Estimated by a model fitted to DFT

Pm-3m SrTl(110) on I-42m Cu2HgGeS4(001) was studied in ML-predicted r2SCAN+rVV10 (remark: this method failed a lab check: work of separation), where its work of separation equals 1.2 J/m².
Ni3S2(10-11)/ScSb(100) was studied in ML-predicted r2SCAN+rVV10, where its work of separation equals 1.7 J/m².
Ti2AlN(0001)/GdTaO4(010) was studied in ML-predicted r2SCAN+rVV10 (remark: this method failed a lab check: work of separation), where its work of separation equals 2.4 J/m².
Within ML-predicted r2SCAN+rVV10, BaCl2(100)/CoF2(100) is found to have a work of separation of 0.8 J/m².
Within ML-predicted r2SCAN+rVV10, Ti3O(10-10)/Mo3Ge(100) is found to have a work of separation of 4.5 J/m².
Within ML-predicted r2SCAN+rVV10, a film of Ba(110) on Ti-terminated TiB2(0001) (remark: this method has passed no lab check, and failed one on pairs that react) is found to have a work of separation of 2 J/m².
Within ML-predicted r2SCAN+rVV10, Nb3B4(001)/ZnSb2O6(100) (remark: this method failed a lab check: work of separation) is found to have a work of separation of 3.8 J/m².
Within ML-predicted r2SCAN+rVV10, a film of NiAl(110) on Al-terminated LiAlO2(101) (remark: this method failed a lab check: a work of adhesion's change between two substrates) is found to have a work of separation of 1.8 J/m².
Within ML-predicted r2SCAN+rVV10, a film of Ca(111) on NbN(001) (remark: this method has passed no lab check, and failed one on pairs that react) is found to have a work of separation of 1.4 J/m².
Within ML-predicted r2SCAN+rVV10, Pm-3m SrMg(110) on Fd-3m Y2Ti2O7(110) (remark: this method failed a lab check: work of separation) is found to have a work of separation of 1.2 J/m².
VIr3(100)/YCuS2(100) was studied in ML-predicted r2SCAN+rVV10 (remark: this method failed a lab check: work of separation), where its work of separation equals 2.4 J/m².
Within ML-predicted r2SCAN+rVV10, V(110)/hexagonal GaN(11-20) (remark: this method failed a lab check: work of separation) is found to have a work of separation of 3.5 J/m².